Calculated results with some random noise added

We ran approximate HSE06 on a complex of a C_O substitution and a F_i interstitial in monoclinic HfO2 (remark: C_O–F_i(+1) can rearrange into a lower defect; C_O–F_i can rearrange into a lower defect; F_i can rearrange into a lower defect) and found that its pair binding energy at total charge +1 is 2.3 eV.
When a fluorine atom occupying an oxygen site next to yttrium on the aluminum site in alpha-Al2O3 is calculated with approximate HSE06, the binding energy (positive if they attract) (between neutral defects) is 1.21 eV.
When C on B's site next to Mg on B's site in bulk hexagonal BN is calculated with approximate HSE06, the binding energy, neutral complex from neutral partners is 3.91 eV.
When Zn occupying one Al site adjacent to Ga occupying one Al site in wurtzite AlN is calculated with approximate HSE06, the complex binding energy, Ga_Al(0) + Zn_Al(0) → Ga_Al–Zn_Al(0) is -0.16 eV.
When an Y atom occupying a Zr site beside Ta replacing a Hf atom in HfZrO4 (Pc) (an ordered alloy) is calculated with approximate HSE06, the charge-neutral pair binding energy is 4.14 eV.
We ran approximate HSE06 on the nearest-neighbour pair of substitutional Si on the Ga site and substitutional As on the N site in wurtzite GaN and found that its reaction energy gain for As_N(0) + Si_Ga(+1) → As_N–Si_Ga(+1) is 0.1 eV.
We ran approximate HSE06 on the 1NN complex of substitutional Mg on the Si site with Ti occupying one Si site in 4H-SiC and found that its stabilization energy of the pair in Mg_Si(-1) + Ti_Si(0) → Mg_Si–Ti_Si(-1) is 0 eV.
We ran approximate HSE06 on one O atom in an interstitial position with substitutional Sn on the Ge site as its nearest neighbour in zinc-blende SiGe (F-43m) (an ordered alloy) (remark: Sn_Ge–O_i(0) can rearrange into a lower defect; Sn_Ge(0) can rearrange into a lower defect) and found that its binding energy, neutral complex from neutral partners is -0.29 eV.
We ran approximate HSE06 on Ti in place of one In atom beside substitutional Mg on the In sublattice in bixbyite In2O3 (Ia-3) (remark: the host may rearrange around Mg_In–Ti_In(+2); the host may rearrange around Mg_In(+1)) and found that its energy released by the reaction Mg_In(+1) + Ti_In(+1) → Mg_In–Ti_In(+2) is 0.11 eV.
When As on Si's site next to Zn on Si's site in silicon is calculated with approximate HSE06, the charge-neutral pair binding energy is 1.91 eV.
We ran approximate HSE06 on the F_O substitutional defect in the first coordination shell of the F-on-O substitution in rutile GeO2 and found that its binding energy (attraction positive) for F_O(+1) + F_O(+1) → F_O–F_O(+2) is -0.63 eV.